crystal, method, remark, result
amorphous Sb14Ti67Se19, ML-r²SCAN+rVV10, a learned potential made the glass, density 5.20 g/cc
amorphous Hf60Te23Fe10Al7 oxide, ML-r²SCAN+rVV10, a learned potential made the glass, Young's modulus 106 GPa